# Estimates from a network trained on simulations for materials that may not exist (not first-principles results)

Within ML-DFT-HSE06, BaOsTeO6(11-22) surface (P312) (from the bulk band edges) is found to have a valence band maximum below the vacuum level of 5.69 eV. Within ML-r2SCAN+rVV10 with HSE06 band edges, a BaPd(111) contact to HfSe3(101) (remark: this method failed a lab check) is found to have a φBn of 0.48 eV.